Machine-learning estimates, not calculations

R-3c InF3(0001) on Cmc21 Al4CO4(110) | surrogate r²SCAN+rVV10 | work of separation per unit area 1.64 J/m2
V3B4(001) on a TcP3(100) substrate | surrogate r²SCAN+rVV10 (remark: this method failed a lab check: work of separation) | work of separation per unit area 3.35 J/m2